However they are worded, all statements below give machine-learned estimates of the named method's results, not calculations or measurements. Some random noise has been added.

The surrogate HSE06 result for the neutral-pair binding energy of W at an interstitial site next to one Ni atom in an interstitial position in GaP is about 0.99 eV.
Surrogate HSE06 pairing energy (isolated neutral defects minus neutral pair, positive if bound) for Br on the O sublattice and Cd at a site normally held by Zr side by side in zircon, ZrSiO4: about 6.44 eV.
Estimated association energy (energy released on pairing, with all species neutral) for the nearest-neighbour pair of interstitial Au and a single S interstitial in litharge-type SnO (surrogate HSE06): 0.5 eV.
Within surrogate HSE06, the pair binding energy for H at a site normally held by O next to one Ag atom in place of a host Sc atom in Sc2O3 (remark: all defects neutral) comes to 2.0 eV.
If you need the pair binding energy (neutral charge states, negative if unbound) for a defect pair in wurtzite AlN with substitutional Sb on the Al site next to interstitial O, surrogate HSE06 gives 3.5 eV.
Estimated pairing energy (isolated neutral defects minus neutral pair, positive if bound) for the Mo_i defect paired with substitutional Zn on the Si site at nearest-neighbour distance in ZrSiO4 (surrogate HSE06): 7.0 eV.
For a system consisting of Zr substituting for Hf immediately neighbouring an interstitial Ru atom in HfO2 (Pca21) (remark: all defects neutral), the surrogate HSE06 pairwise binding energy is 0.9 eV.
In this work, the binding energy for the Na_i defect and the Cr_i defect side by side in Cu2O (remark: all defects neutral) at the surrogate HSE06 level is about 2.1 eV.
Going by surrogate HSE06, the defect-defect binding energy for the nearest-neighbour pair of substitutional C on the Ga site and interstitial Pd in GaP (F-43m) (remark: all defects neutral) should be 1.50 eV.
Here the defect-defect binding energy for the As_O substitutional defect next to the Ag interstitial in In2O3 (remark: all defects neutral) is given by surrogate HSE06 as 1.2 eV.
If surrogate HSE06 is used for an interstitial Fe atom adjacent to Pt at a site normally held by Sc in Sc2O3 (Ia-3), the resulting defect-pair binding energy (all species neutral, positive for attraction) is 1.07 eV.
